Within ML-r2SCAN with HSE06 band edges, H at an interstitial site in Ca<sub>2</sub>P<sub>2</sub>S<sub>6</sub> (No. 14) (in the growth limit that most favours this defect) (remark: further charges may be stable) is found to have an E<sub>form</sub> (E<sub>F</sub> at midgap) of 1.8 eV.

Within ML-r2SCAN with HSE06 band edges, Cl on O's site in Cu2GaAlO4 (P-3m1) (in the growth that favours it most) (remark: further charges may be stable) is found to have an E<sub>form</sub> (E<sub>F</sub> at midgap) of 3.7 eV.

Pt on S's site in PbS (Fm-3m) (in the growth that favours it most) was studied in ML-r2SCAN+rVV10 with HSE06 band edges (remark: further charges may be stable), where its E<sub>form</sub> (E<sub>F</sub> at midgap) equals 1.7 eV.

Within an ML model of the study of a defect (r2SCAN, against HSE06's band edges, with one trapped carrier's self-interaction removed), a Sn dopant on a Ge site in Ca<sub>5</sub>Ge<sub>3</sub>O<sub>11</sub> (No. 2) (remark: further charges may be stable) is found to have a defect formation energy at mid-gap under the most favorable growth conditions of 1.0 eV.

Within ML-r2SCAN with HSE06 band edges, a Cl dopant on an O site in K(O<sub>2</sub>)<sub>4</sub> (No. 1) (in the growth limit that most favours this defect) (remark: further charges may be stable) is found to have an E<sub>form</sub> (E<sub>F</sub> at midgap) of 1.3 eV.

A Cr dopant on an In site in Rh2O3(II)-type In<sub>2</sub>O<sub>3</sub> (in the growth limit that most favours this defect) was studied in ML-r2SCAN with HSE06 band edges (remark: further charges may be stable), where its E<sub>form</sub> (E<sub>F</sub> at midgap) equals -0.2 eV.

A S-on-Sn antisite in Sn<sub>3</sub>ZnS<sub>4</sub> (No. 215) (in the growth limit that most favours this defect) was studied in ML-r2SCAN+rVV10 with HSE06 band edges (remark: further charges may be stable), where its E<sub>form</sub> (E<sub>F</sub> at midgap) equals 1.6 eV.

Within an ML model of the study of a defect (r2SCAN+rVV10, against HSE06's band edges), a Sb dopant on a Se site in RbErZnSe<sub>3</sub> (No. 63) (remark: further charges may be stable) is found to have a defect formation energy at mid-gap under the most favorable growth conditions of 1.1 eV.

A Cd dopant on a Ga site in GaAl<sub>7</sub>N<sub>8</sub> (No. 8) was studied in an ML model of the study of a defect (r2SCAN, against HSE06's band edges, with one trapped carrier's self-interaction removed) (remark: further charges may be stable), where its defect formation energy at mid-gap under the most favorable growth conditions equals 2.9 eV.

A Pd dopant on a Ge site in Ge<sub>4</sub>SiO<sub>6</sub> (No. 9) was studied in an ML model of the study of a defect (r2SCAN+rVV10, against HSE06's band edges) (remark: further charges may be stable), where its defect formation energy at mid-gap under the most favorable growth conditions equals 1.9 eV.

Sb on Hg's site in HgCd2SeS2 (Cmc21) (in the growth that favours it most) was studied in ML-r2SCAN+rVV10 with HSE06 band edges (remark: further charges may be stable), where its E<sub>form</sub> (E<sub>F</sub> at midgap) equals 0.4 eV.

Within an ML model of the study of a defect (r2SCAN, against HSE06's band edges), a F dopant on a S site in Ag<sub>2</sub>Ga<sub>2</sub>SeS<sub>3</sub> (No. 5) (remark: further charges may be stable) is found to have a defect formation energy at mid-gap under the most favorable growth conditions of 1.1 eV.

A Ni dopant on a Ge site in alpha-Ge<sub>3</sub>N<sub>4</sub> was studied in an ML model of the study of a defect (r2SCAN, against HSE06's band edges, with one trapped carrier's self-interaction removed) (remark: further charges may be stable), where its defect formation energy at mid-gap under the most favorable growth conditions equals 3.5 eV.

A Sb dopant on a S site in AgGaTeS (No. 9) was studied in an ML model of the study of a defect (r2SCAN+rVV10, against HSE06's band edges) (remark: further charges may be stable), where its defect formation energy at mid-gap under the most favorable growth conditions equals 1.0 eV.

Within ML-r2SCAN+rVV10 with HSE06 band edges, a P dopant on a S site in AsS<sub>2</sub> (No. 4) (in the growth limit that most favours this defect) (remark: further charges may be stable) is found to have an E<sub>form</sub> (E<sub>F</sub> at midgap) of 1.5 eV.

A Hf dopant on a Sb site in PtSiSb (No. 61) (in the growth limit that most favours this defect) was studied in ML-r2SCAN with HSE06 band edges (remark: further charges may be stable), where its E<sub>form</sub> (E<sub>F</sub> at midgap) equals 2.0 eV.

Within ML-r2SCAN with HSE06 band edges, a F dopant on an O site in dolomite-type MgSn(BO<sub>3</sub>)<sub>2</sub> (in the growth limit that most favours this defect) (remark: further charges may be stable) is found to have an E<sub>form</sub> (E<sub>F</sub> at midgap) of 0.9 eV.

Within ML-r2SCAN with HSE06 band edges, a native N interstitial in CaBe<sub>4</sub>CN<sub>2</sub> (No. 123) (in the growth limit that most favours this defect) (remark: further charges may be stable) is found to have an E<sub>form</sub> (E<sub>F</sub> at midgap) of 3.9 eV.

A Se vacancy in BaCu<sub>2</sub>SnSe<sub>4</sub> (No. 23) (in the growth limit that most favours this defect) was studied in ML-r2SCAN+rVV10 with HSE06 band edges (remark: further charges may be stable), where its E<sub>form</sub> (E<sub>F</sub> at midgap) equals 1.3 eV.

Within ML-r2SCAN+rVV10 with HSE06 band edges, a Se vacancy in BaCdSiSe<sub>4</sub> (No. 11) (in the growth limit that most favours this defect) (remark: further charges may be stable) is found to have an E<sub>form</sub> (E<sub>F</sub> at midgap) of 1.4 eV.

H at an interstitial site in BiRuSe (No. 14) (in the growth limit that most favours this defect) was studied in ML-r2SCAN with HSE06 band edges (remark: further charges may be stable), where its E<sub>form</sub> (E<sub>F</sub> at midgap) equals 1.2 eV.

An O vacancy in Cs<sub>2</sub>Rb<sub>5</sub>ClO<sub>2</sub>F<sub>2</sub> (No. 13) (in the growth limit that most favours this defect) was studied in ML-r2SCAN with HSE06 band edges (remark: further charges may be stable), where its E<sub>form</sub> (E<sub>F</sub> at midgap) equals 0.5 eV.

An O dopant on a Sb site in SbS<sub>2</sub> (No. 12) was studied in an ML model of the study of a defect (r2SCAN+rVV10, against HSE06's band edges) (remark: further charges may be stable), where its defect formation energy at mid-gap under the most favorable growth conditions equals 1.3 eV.

Within an ML model of the study of a defect (r2SCAN+rVV10, against HSE06's band edges, with one trapped carrier's self-interaction removed), Cu(Hg) in SnHgCsS₃ (C2/m) (remark: further charges may be stable) is found to have a defect formation energy at mid-gap under the most favorable growth conditions of 0.6 eV.

A Sr dopant on an Au site in InAuS<sub>3</sub> (No. 169) was studied in an ML model of the study of a defect (r2SCAN, against HSE06's band edges) (remark: further charges may be stable), where its defect formation energy at mid-gap under the most favorable growth conditions equals 2.2 eV.

A Ti dopant on a Ta site in Sr<sub>4</sub>RhTaO<sub>8</sub> (No. 65) (in the growth limit that most favours this defect) was studied in ML-r2SCAN with HSE06 band edges (remark: further charges may be stable), where its E<sub>form</sub> (E<sub>F</sub> at midgap) equals -0.9 eV.

Interstitial B in Be2Sn2AsP3 (C2) was studied in an ML model of the study of a defect (r2SCAN, against HSE06's band edges) (remark: further charges may be stable), where its defect formation energy at mid-gap under the most favorable growth conditions equals 4.0 eV.

Within an ML model of the study of a defect (r2SCAN, against HSE06's band edges, with one trapped carrier's self-interaction removed), K at an interstitial site in GeC (No. 186) (remark: further charges may be stable) is found to have a defect formation energy at mid-gap under the most favorable growth conditions of 8.6 eV.

Within ML-r2SCAN with HSE06 band edges, As on S's site in BeHgB4S8 (P4/nmm) (in the growth that favours it most) (remark: further charges may be stable) is found to have an E<sub>form</sub> (E<sub>F</sub> at midgap) of 1.5 eV.

Within ML-r2SCAN+rVV10 with HSE06 band edges, a Ba vacancy in Li<sub>4</sub>BaAs<sub>2</sub> (No. 166) (in the growth limit that most favours this defect) (remark: further charges may be stable) is found to have an E<sub>form</sub> (E<sub>F</sub> at midgap) of 1.4 eV.

Within ML-r2SCAN+rVV10 with HSE06 band edges, a P-on-S antisite in P<sub>2</sub>S<sub>3</sub> (No. 62) (in the growth limit that most favours this defect) (remark: further charges may be stable) is found to have an E<sub>form</sub> (E<sub>F</sub> at midgap) of 1.1 eV.

Within ML-r2SCAN with HSE06 band edges, an O dopant on an As site in GaAl<sub>2</sub>As<sub>3</sub> (No. 9) (in the growth limit that most favours this defect) (remark: further charges may be stable) is found to have an E<sub>form</sub> (E<sub>F</sub> at midgap) of 2.7 eV.